Surrogate-model predictions

{"formula": "LaSb(100)/VNi3(001)", "xc": "ML-estimated r2SCAN+rVV10", "work of separation [J/m^2]": 2.4}
{"formula": "HfRu(110)/Ta2O5(110)", "xc": "ML-estimated r2SCAN+rVV10", "remark": "this method failed a lab check: work of separation", "work of separation [J/m^2]": 2.1}
{"formula": "Ca(001) on NiGe(011) (MnP structure)", "xc": "ML-estimated r2SCAN+rVV10", "remark": "this method has passed no lab check, and failed one on pairs that react", "work of separation [J/m^2]": 2.3}
{"formula": "Pnma PtGe(011) on P21/c MoO2(100)", "xc": "ML-estimated r2SCAN+rVV10", "work of separation [J/m^2]": 1.1}
{"formula": "La2BiO2(101)/α-W(111)", "xc": "ML-estimated r2SCAN+rVV10", "work of separation [J/m^2]": 2.5}
{"formula": "Sn(100)/BeAl2O4(101) (olivine structure) stack", "xc": "ML-estimated r2SCAN+rVV10", "remark": "this method failed a lab check: a work of adhesion's change between two substrates", "work of separation [J/m^2]": 0.6}
{"formula": "Ta2C(01-11)/Co2Al9(101)", "xc": "ML-estimated r2SCAN+rVV10", "work of separation [J/m^2]": 3.6}
{"formula": "AgCl(100)/KSmS2(10-11)", "xc": "ML-estimated r2SCAN+rVV10", "work of separation [J/m^2]": 0.7}
{"formula": "WSi2(001)/ErMg(100)", "xc": "ML-estimated r2SCAN+rVV10", "work of separation [J/m^2]": 3.7}
{"formula": "CuAu3(111)/SnO2(101)", "xc": "ML-estimated r2SCAN+rVV10", "remark": "this method failed a lab check: work of separation", "work of separation [J/m^2]": 1.5}
{"formula": "Cu(111)/Ag2SO4(001)", "xc": "ML-estimated r2SCAN+rVV10", "remark": "this method failed a lab check: work of separation", "work of separation [J/m^2]": 1.4}
{"formula": "Pm-3m Pd3Sn(110) on R-3m NaErS2(10-11)", "xc": "ML-estimated r2SCAN+rVV10", "remark": "this method failed a lab check: work of separation", "work of separation [J/m^2]": 1.3}
{"formula": "P4/mbm YB4(100) on P21/m In6S7(101)", "xc": "ML-estimated r2SCAN+rVV10", "remark": "this method failed a lab check: work of separation", "work of separation [J/m^2]": 1.6}
{"formula": "ScNi2(111)/hexagonal BN(0001)", "xc": "ML-estimated r2SCAN+rVV10", "remark": "this method failed a lab check: work of separation", "work of separation [J/m^2]": 1}
{"formula": "Cu15Si4(100)/LaBi(100)", "xc": "ML-estimated r2SCAN+rVV10", "work of separation [J/m^2]": 1.6}
{"formula": "TaSi2(10-11)/rhombohedral InSe(0001)", "xc": "ML-estimated r2SCAN+rVV10", "remark": "this method failed a lab check: work of separation", "work of separation [J/m^2]": 0.5}
{"formula": "MnBi(10-10)/fcc Co(111)", "xc": "ML-estimated r2SCAN+rVV10", "work of separation [J/m^2]": 2.5}
{"formula": "MoN(10-10)/LiF(100)", "xc": "ML-estimated r2SCAN+rVV10", "remark": "this method failed a lab check: work of separation", "work of separation [J/m^2]": 0.7}
{"formula": "TaIr3(110)/KLuS2(10-14)", "xc": "ML-estimated r2SCAN+rVV10", "remark": "this method failed a lab check: work of separation", "work of separation [J/m^2]": 2.1}
{"formula": "InTe(100)/Ti3AlC2(0001)", "xc": "ML-estimated r2SCAN+rVV10", "work of separation [J/m^2]": 2.9}
{"formula": "Pt2B(10-10)/ThRh3(110)", "xc": "ML-estimated r2SCAN+rVV10", "work of separation [J/m^2]": 4.2}
{"formula": "Al3Sc(111)/CaMoO4(112) (scheelite structure) stack", "xc": "ML-estimated r2SCAN+rVV10", "remark": "this method failed a lab check: a work of adhesion's change between two substrates", "work of separation [J/m^2]": 0.9}
{"formula": "Al6Ge5(10-11)/hexagonal GaN(11-20)", "xc": "ML-estimated r2SCAN+rVV10", "work of separation [J/m^2]": 2.4}
{"formula": "Y2MoO6(100)/CuBSe2(101)", "xc": "ML-estimated r2SCAN+rVV10", "work of separation [J/m^2]": 0.9}
{"formula": "NiSi2(110)/CoAl(110)", "xc": "ML-estimated r2SCAN+rVV10", "work of separation [J/m^2]": 4.3}
{"formula": "Os(0001)/TiO2(110) (rutile structure) stack", "xc": "ML-estimated r2SCAN+rVV10", "remark": "this method failed a lab check: a work of adhesion's change between two substrates", "work of separation [J/m^2]": 1.4}
{"formula": "C2/m Ni3Sn4(100) on P-62m TaN(10-11)", "xc": "ML-estimated r2SCAN+rVV10", "work of separation [J/m^2]": 2.7}
{"formula": "Co2MnSi(110)/LaRhO3(001)", "xc": "ML-estimated r2SCAN+rVV10", "remark": "this method failed a lab check: work of separation", "work of separation [J/m^2]": 2.8}
{"formula": "Sr(10-11)/AlF3(11-20)", "xc": "ML-estimated r2SCAN+rVV10", "remark": "this method failed a lab check: work of separation", "work of separation [J/m^2]": 0.9}
{"formula": "BaNb4O6(001)/VB(010)", "xc": "ML-estimated r2SCAN+rVV10", "work of separation [J/m^2]": 4.5}
{"formula": "TaSe3(10-1)/RbLuO2(0001)", "xc": "ML-estimated r2SCAN+rVV10", "remark": "this method failed a lab check: work of separation", "work of separation [J/m^2]": 0.4}
{"formula": "P42/nmc Nb4O5(201) on R-3m Bi(0001)", "xc": "ML-estimated r2SCAN+rVV10", "work of separation [J/m^2]": 0.7}